Crystal & Space group & Functional & Elastic stiffness constant C66 [GPa] \\
\hline
Ga1 La1 O7 Si2 & Imm2, No. 44 & ML-r2SCAN+U & 48.4 \\
Ga4 La9 Sr8 Tl3 & P1̄, No. 2 & ML-DFT-r2SCAN & 17.9 \\
Ag1 Al1 Ca6 Ga2 & Cmcm, No. 63 & ML-DFT-r2SCAN & 20.7 \\
ScRuSi4 & Cmmm & ML-DFT-r2SCAN & 69.3 \\